Predictions of a model fitted to DFT for real and hypothetical materials (not calculations).

Formula & Functional & Remark & Estimated Tauc gap [eV] \\
\hline
Zn$_{0.52}$La$_{0.29}$Ta$_{0.19}$O$_{x}$ glass & ML-r2SCAN with HSE06's shift & a learned potential made the glass; this method failed a lab check & 4.26 \\
Ge–Si–Se glass (33 at.% Ge, 22 at.% Si and 45 at.% Se) & ML-r2SCAN with HSE06's shift & a learned potential made the glass; this method failed a lab check & 1.08 \\
Ga–As–Se glass (33 at.% Ga, 20 at.% As and 47 at.% Se) & ML-r2SCAN with HSE06's shift & a learned potential made the glass; this method failed a lab check & 1.53 \\
Zr-Hf-O-N glass (cation ratio Zr:Hf = 90:10, N/(N+O) = 0.47) & ML-r2SCAN with HSE06's shift & a learned potential made the glass; this method failed a lab check & 3.02 \\
amorphous Ge43Ba46Se11 & ML-r2SCAN with HSE06's shift & a learned potential made the glass; this method failed a lab check & 1.68 \\
Zr$_{0.42}$Ti$_{0.34}$Hf$_{0.15}$La$_{0.09}$O$_{x}$ glass & ML-r2SCAN with HSE06's shift & a learned potential made the glass; this method failed a lab check & 4.38 \\
Al$_{0.49}$Mg$_{0.26}$Zr$_{0.17}$Si$_{0.08}$O$_{x}$ glass & ML-r2SCAN with HSE06's shift & a learned potential made the glass; this method failed a lab check & 5.63 \\
amorphous Si87P6Mg7 oxide & ML-r2SCAN with HSE06's shift & a learned potential made the glass; this method failed a lab check & 7.45 \\